ML-hybrid DFT (HSE06) gives orthorhombic Bi₂₁TaEuLa₇O₄₆ in P222 a high-frequency dielectric constant of 5.07.
ML-RPBE gives the (12-32) surface of SrLa2Pt in R3m an energy of adsorption of OH (GGA-RPBE) of -2.17 eV.
ML-DFT (r2SCAN) predicts that a film of ZrRuSi on GaN(0001) has a specific interfacial energy of 0.42 J m-2.
ML-r2SCAN+rVV10 with HSE06 band edges gives a TiAl(101) coating on Li₃PO₄(010) an n-type Schottky barrier height of 3.45 eV.
ML-hybrid DFT (HSE06) gives Li at an interstitial site (Liᵢ) in cubic YN in Fm3̄m (remark: further charges may be stable) a donor level (+1/0) above Ev of 1.07 eV.
ML-DFT (r2SCAN) predicts that tetragonal In₂AuTi₃ in P4/mmm has a predicted E_gap of 0.00 eV.
ML-r2SCANh predicts that Ca2HoTaO6 in P21/c has an ε(0) of 30.1.
ML-DFT (r2SCAN) predicts that glassy Zr–O–N (35.2 at.% Zr, 53.8 at.% O and 11 at.% N) (remark: a learned potential made the glass) has a zero-frequency dielectric constant of 26.4.
ML-r2SCAN+rVV10 predicts that glassy GeTeS (atomic ratio Ge:Te:S = 38:19:43) (remark: a learned potential made the glass) has a modulus of elasticity of 22.6 GPa.
ML-r2SCAN+rVV10 predicts that tetragonal Ta₂Si (101) in I4/mcm has a WF of 4.10 eV.
ML-r2SCAN+rVV10 predicts that single-layer MoTe₂ supported on Nb₂CS₂ has a work of separation without relaxation of 0.36 J m-2.
ML-DFT (r2SCAN) gives orthorhombic BiZrHf (112) in Pnma a WF of 3.83 eV.
ML-DFT (r2SCAN) predicts that Sr2NiPt3Ge4 in P-4m2 has a ΔHf of -0.76 eV per atom.
ML-DFT (r2SCAN) gives orthorhombic Zn₅Ru₅Ca₂ in Pmmm a predicted E_gap of 0.00 eV.
ML-r2SCAN+rVV10 with HSE06 band edges gives single-layer MoSi₂N₄ supported on Ir(110) (remark: this method failed a lab check) an n-type Schottky barrier height of 0.28 eV.
ML-DFT (r2SCAN) gives tetragonal Sn₂Tc in I4/mcm a shear modulus of 65 GPa.
ML-r2SCAN with HSE06's shift predicts that glassy GeSbSe (atomic ratio Ge:Sb:Se = 11:6:83) (remark: a learned potential made the glass; this method failed a lab check) has a predicted optical band gap (Tauc) of 1.53 eV.
ML-DFT (r2SCAN) gives orthorhombic Cu₃ScSr₃Sb₂S₉ in Pmn2₁ a shear modulus of 26.6 GPa.
ML-r2SCAN and r2SCAN+rVV10 gives triclinic Sn₃Ti₃Sr₂As₄O₂₃ in P1̄ a high-frequency dielectric constant of 3.97.
ML-hybrid DFT (HSE06) predicts that V3OF11 in P21 has a predicted E_gap of 3.52 eV.
ML-DFT (r2SCAN) predicts that tetragonal GaPd₂Mg₂ (201) in P4/mbm has an adsorption energy E_ads of H at the r2SCAN level of -0.29 eV.
ML-DFT (r2SCAN) predicts that cubic Ta₁₂Mg₃YC₄N₁₂ in Im3̄m has an intrinsic resistivity at 300 K of 46.1 μΩ·cm.
ML-DFT (r2SCAN) predicts that trigonal Be₄MgN₃ (011̄1) in P3̄m1 has a specific surface energy of 1.13 J m-2.
ML-r2SCAN with HSE06 band edges predicts that a Na-for-Sr substitution (Na_{Sr}) in rhombohedral Sr₇HfB₆O₁₈ in R3̄ (Δμ at the growth limit of lowest defect ΔHf) (remark: further charges may be stable) has an E_form (EF at midgap) of -0.17 eV.